Neural-network predictions for real and hypothetical materials (not first-principles results)

Calculations on the interchange of one Mg atom and one V atom in V3Mg (Pm-3n) (charge: 0) with ML-DFT-r2SCAN yield an antisite pair formation energy (nearby sites) of 0.59 eV.